Rough figures, taken from calculations and perturbed at random

crystal & space group & system & method & remark & result \\
\hline
4H-SiC & P63mc & nearest-neighbour configuration of a single Be atom replacing Si and interstitial F & approximate HSE06 & Be_Si–F_i can rearrange into a lower defect & ε(-1/-3) measured down from the conduction band edge 0.78 eV \\
monoclinic HfO2 & - & F substituting for O paired with the Al-on-Hf substitution at nearest-neighbour distance & approximate HSE06 & - & binding energy for E_F pinned at mid-gap 1.04 eV \\